ML estimates for possibly hypothetical materials (not first-principles results):

At the ML-r²SCAN level, O<sub>15</sub>Y<sub>7</sub> in Cm, #8 shows a G of 50 GPa.